# Output of a DFT surrogate for materials that may not exist (not simulated directly)

ML-r2SCAN with HSE06 band edges run on argyrodite Ag8GeS6, interstitial hydrogen atom, in the growth environment that most promotes this defect (remark: further charges may be stable) finished: formation energy with Fermi level in mid gap = 0.9 eV
ML-r²SCAN run on amorphous Sb72Y28 oxynitride with 8% N (remark: a learned potential made the glass) finished: formation energy = -2.1 eV/atom
ML-HSE run on LaO3Sc(11-20) slab [P6_3cm], from the bulk band edges finished: ionization energy = 6.0 eV
ML-r2SCAN+D4 run on SrZrO3 (SZO) [C2/m], (2 0 1) facet finished: ionization energy = 5.3 eV
ML-r2SCAN+rVV10 run on amorphous S87P13 oxide (remark: a learned potential made the glass) finished: Young's modulus = 42 GPa
ML-r2SCAN+rVV10 run on BL MnGeTe3 (remark: this method failed a lab check) finished: work of separation = 0.33 J/m²
ML-HSE run on As4CaMgSi2 [I-42d], antisite arsenic on the silicon sublattice (remark: further charges may be stable) finished: transition level above valence band (+1/0) = 0.9 eV
ML-r²SCAN run on CoRu2Y(1 1 0) slab [Pm-3m] finished: surface energy = 1.6 J/m²
ML-r²SCAN run on K2Sn2Mo2O9 [C2/m] (remark: without LO-TO splitting) finished: highest zone-center phonon = 924 cm⁻¹
ML-r2SCAN+rVV10 run on GeSe4Ti(0 1 0) slab [P2_1/c] finished: surface energy = 0.2 J/m²
ML-r²SCAN run on AsCY4 [C2/c] finished: phonon-limited resistivity at 300 K = 119 μΩ cm
ML-r2SCAN+rVV10 run on a-Zr0.37La0.36Ti0.27Ox (remark: a learned potential made the glass) finished: Young's modulus = 107 GPa